Neural-network predictions for known or invented materials (not simulated directly)

[ML-r2SCAN+rVV10 with HSE06 band edges] YB6 (111) [Pm-3m] on Mg4Nb2O9 (0001) [P-3c1] (remark: this method failed a lab check): ΦBn = 1.40 eV
[ML-r2SCAN+rVV10 with HSE06 band edges] YGe3 (001) [Cmcm] on HgF2 (100) [Fm-3m] (remark: this method failed a lab check): ΦBn = -0.14 eV
[ML-r2SCAN+rVV10 with HSE06 band edges] Nb3Sn (110) [Pm-3n] on As2Te3 (001) [C2/m] (remark: this method failed a lab check): ΦBn = 0.22 eV
[ML-r2SCAN+rVV10 with HSE06 band edges] I4/mmm Hf3Te2(001) on F-43m CdS(110) (remark: this method failed a lab check): ΦBn = 0.11 eV
[ML-r2SCAN+rVV10 with HSE06 band edges] P42/mnm MoO2(100) on Fm-3m Li3Sb(111) (remark: this method failed a lab check): ΦBn = 1.34 eV
[ML-r2SCAN+rVV10 with HSE06 band edges] Ag3Sn (021) [Pmmn] on YTaO4 (001) [P2/c] (remark: this method failed a lab check): ΦBn = 1.04 eV
[ML-r2SCAN+rVV10 with HSE06 band edges] HfSi (001) [Pnma] on PbSb2O6 (10-11) [P-31m] (remark: this method failed a lab check): ΦBn = 0.47 eV
[ML-r2SCAN+rVV10 with HSE06 band edges] Au (111) [Fm-3m] on Cu3NbSe4 (110) [P-43m] (remark: this method failed a lab check): ΦBn = 1.23 eV
[ML-r2SCAN+rVV10 with HSE06 band edges] Ta2GaC (0001) [P6_3/mmc] on CuAlO2 (01-12) [R-3m] (remark: this method failed a lab check): ΦBn = 1.51 eV
[ML-r2SCAN+rVV10 with HSE06 band edges] YGe3 (010) [Cmcm] on CdS (0001)A [P6_3mc] (remark: this method failed a lab check): ΦBn = 0.02 eV
[ML-r2SCAN+rVV10 with HSE06 band edges] LaS (100) [Fm-3m] on GeAsSe (001) [Pnna] (remark: this method failed a lab check): ΦBn = 0.80 eV
[ML-r2SCAN+rVV10 with HSE06 band edges] Pnnm Pd2B(110) on F-43m SiC(110) (remark: this method failed a lab check): ΦBn = 0.70 eV
[ML-r2SCAN+rVV10 with HSE06 band edges] Pd (100) [Fm-3m] on Pb2ZrTiO6 (100) [I4mm] [perovskite (110)] (remark: this method failed a lab check): ΦBn = 1.51 eV
[ML-r2SCAN+rVV10 with HSE06 band edges] ErAs (100) [Fm-3m] on In4Se3 (010) [Pnnm] (remark: this method failed a lab check; 4f levels left out): ΦBn = 0.23 eV
[ML-r2SCAN+rVV10 with HSE06 band edges] P63/mmc Cd(0001) on P-3m1 MgAl2C2(0001) (remark: this method failed a lab check): ΦBn = 1.62 eV
[ML-r2SCAN+rVV10 with HSE06 band edges] Cu3Sn (021) [Pmmn] on Li3N (10-10) [P6/mmm] (remark: this method failed a lab check): ΦBn = 0.68 eV
[ML-r2SCAN+rVV10 with HSE06 band edges] P63/mmc Zr(0001) on P63/mmc MoSe2(0001) (remark: this method failed a lab check): ΦBn = 0.61 eV
[ML-r2SCAN+rVV10 with HSE06 band edges] TiRu (100) [Pm-3m] on CdSe (110) [F-43m] (remark: this method failed a lab check): ΦBn = -0.18 eV
[ML-r2SCAN+rVV10 with HSE06 band edges] Pt2Si (101) [I4/mmm] on Ca2Si (100) [Pnma] (remark: this method failed a lab check): ΦBn = 0.52 eV
[ML-r2SCAN+rVV10 with HSE06 band edges] P6/mmm TaB2(10-11) on Fm-3m LiH(100) (remark: this method failed a lab check): ΦBn = 1.27 eV
[ML-r2SCAN+rVV10 with HSE06 band edges] Mo3Ga (111) [Pm-3n] on Ca2Pt3O8 (0001) [R-3m] (remark: this method failed a lab check): ΦBn = 1.02 eV
[ML-r2SCAN+rVV10 with HSE06 band edges] TaSi2 (10-10) [P6_422] on TlCl (100) [Pm-3m] (remark: this method failed a lab check): ΦBn = 0.08 eV
[ML-r2SCAN+rVV10 with HSE06 band edges] P42/mnm MoO2(001) on P21/c TaON(100) (remark: this method failed a lab check): ΦBn = 0.94 eV
[ML-r2SCAN+rVV10 with HSE06 band edges] ScAl3 (100) [Pm-3m] on Te (10-10) [P3_121] (remark: this method failed a lab check): ΦBn = 0.31 eV